Machine-learning estimates for known or invented materials (not simulated directly).

Within ML-DFT-r2SCAN, amorphous Zr32Ti28Al26Hf14 oxide (remark: a learned potential made the glass) is found to have an ε_s of 20.
tetragonal Ca2MnPd9 (P4/mmm) was studied in ML-DFT-PBEsol, where its B_0 equals 133 GPa.
Within ML-r²SCAN+rVV10, tetragonal Ba2OTe (001) covered by tetragonal CuAlSe2 (110) (remark: this method failed a lab check) is found to have an interfacial work of separation of 0.3 J/m².
Within ML-r²SCAN+rVV10, γ-Bi2MoO6 (110) covered by tetragonal InGaP2 (001) [zincblende (100)], coincidence cell 2 (remark: this method failed a lab check) is found to have an interfacial work of separation of 0.7 J/m².